Estimates for ideal, clean interfaces

| formula | method | remark | result |
|---|---|---|---|
| ZrRu(100)/hexagonal CdS(11-20) interface | estimated r2SCAN+rVV10 | this method failed a lab check: work of separation | work of separation (WoS) 2.5 J/m2 |
| R-3m GaGeTe(0001) on P63mc CdS(0001)B | estimated r2SCAN+rVV10 | - | work of separation (WoS) 0.4 J/m2 |
| Mo2C(110) (ζ-Fe2N structure) covered by Al(111) | estimated r2SCAN+rVV10 | this method has passed no lab check, and failed one on pairs that react | interfacial cleavage energy 3.8 J/m2 |
| P4/mmm TiAl(001) on I41/amd ScPO4(110) | estimated r2SCAN+rVV10 | this method failed a lab check: work of separation | work of separation (WoS) 1.8 J/m2 |
| Cmcm ZrSi(001) on Pm-3m Ti3AlN(111) | estimated r2SCAN+rVV10 | - | work of separation (WoS) 3.4 J/m2 |
| BaH2(001)/ZnSe(111)B interface | estimated r2SCAN+rVV10 | - | work of separation (WoS) 1.5 J/m2 |
| ThN(111)/CrB(111) interface | estimated r2SCAN+rVV10 | - | work of separation (WoS) 3.9 J/m2 |
| I41/amd BaCu2O2(001) on F-43m VFeSb(110) | estimated r2SCAN+rVV10 | - | work of separation (WoS) 1.6 J/m2 |